Surrogate-model predictions

Calculations on hexagonal TaSi2(10-10) on rhombohedral Ba3Nb2O8(01-12) with ML-predicted r²SCAN+rVV10 (remark: this method failed a lab check: work of separation) yield an interfacial work of separation of 1.28 J/m^2. With ML-predicted r²SCAN+rVV10, we obtain for cubic CoAl(100) on cubic Mo3Al2C(100) an interfacial work of separation of 5.57 J/m^2. Calculations on hexagonal Ti(10-10) on hexagonal Hf(10-11) with ML-predicted r²SCAN+rVV10 yield an interfacial work of separation of 3.92 J/m^2. With ML-predicted r²SCAN+rVV10, we obtain for cubic Fe3O4(100) on orthorhombic KAuO2(010) (remark: this method failed a lab check: work of separation) an interfacial work of separation of 0.55 J/m^2. With ML-predicted r²SCAN+rVV10, we obtain for tetragonal TeO2(110) on trigonal BaMg2P2(0001) an interfacial work of separation of 1.2 J/m^2. Calculations on trigonal SiTe2(0001) on orthorhombic SrY2O4(100) with ML-predicted r²SCAN+rVV10 (remark: this method failed a lab check: work of separation) yield an interfacial work of separation of 0.44 J/m^2. With ML-predicted r²SCAN+rVV10, we obtain for cubic LuMg(100) on cubic YH2(111) an interfacial work of separation of 1.55 J/m^2. Calculations on Fm-3m LaSb(100) on I4/mcm BaTe2(100) with ML-predicted r²SCAN+rVV10 (remark: this method failed a lab check: work of separation) yield an interfacial work of separation of 0.65 J/m^2. Calculations on orthorhombic MgNb2O6(100) on orthorhombic RbO(011) with ML-predicted r²SCAN+rVV10 yield an interfacial work of separation of 1.16 J/m^2. Calculations on tetragonal Pt2Si(101) on tetragonal Nb5Si3(110) with ML-predicted r²SCAN+rVV10 yield an interfacial work of separation of 4.13 J/m^2. Calculations on NiAl(110) on Nb2O5(110) (B-type pentoxide structure) with ML-predicted r²SCAN+rVV10 (remark: this method failed a lab check: a work of adhesion's change between two substrates) yield an interfacial work of separation of 0.95 J/m^2. With ML-predicted r²SCAN+rVV10, we obtain for cubic Nb(111) on rhombohedral KTbS2(0001) (remark: this method failed a lab check: work of separation) an interfacial work of separation of 0.57 J/m^2. With ML-predicted r²SCAN+rVV10, we obtain for cubic TiIr3(111) on cubic Pt(111) an interfacial work of separation of 5.39 J/m^2. With ML-predicted r²SCAN+rVV10, we obtain for rhombohedral Sb(0001) on hexagonal BaAgSb(0001) (remark: this method failed a lab check: work of separation) an interfacial work of separation of 0.4 J/m^2. With ML-predicted r²SCAN+rVV10, we obtain for cubic Ni(110) on cubic MgRh2O4(110) (remark: this method failed a lab check: work of separation) an interfacial work of separation of 2.99 J/m^2. With ML-predicted r²SCAN+rVV10, we obtain for a CuPd(110) coating on Sr-ended SrHfO3(101) (remark: this method failed a lab check: a work of adhesion's change between two substrates) an interfacial work of separation of 1.43 J/m^2. With ML-predicted r²SCAN+rVV10, we obtain for monoclinic ZrO2(111) on orthorhombic Sr2In2O5(100) an interfacial work of separation of 1.42 J/m^2. With ML-predicted r²SCAN+rVV10, we obtain for orthorhombic Zr3AlN(001) on tetragonal Nb4O5(201) an interfacial work of separation of 2.93 J/m^2. Calculations on tetragonal CrO2(110) on orthorhombic NiGe(101) with ML-predicted r²SCAN+rVV10 yield an interfacial work of separation of 1.76 J/m^2. With ML-predicted r²SCAN+rVV10, we obtain for cubic ZrOS(100) on cubic Cu3TaTe4(100) an interfacial work of separation of 0.85 J/m^2. With ML-predicted r²SCAN+rVV10, we obtain for P-62m TaN(10-10) on I4/mmm HfH2(112) an interfacial work of separation of 3.21 J/m^2. With ML-predicted r²SCAN+rVV10, we obtain for tetragonal PdHg(110) on tetragonal ZnSnAs2(110) (remark: this method failed a lab check: work of separation) an interfacial work of separation of 1.19 J/m^2. With ML-predicted r²SCAN+rVV10, we obtain for P4/mmm BaNb4O6(001) on P63/mmc Ru(10-11) an interfacial work of separation of 2.28 J/m^2. Calculations on a Nb(110) coating on C-ended Ti3AlC(001) with ML-predicted r²SCAN+rVV10 (remark: this method has passed no lab check, and failed one on pairs that react) yield an interfacial work of separation of 3.89 J/m^2.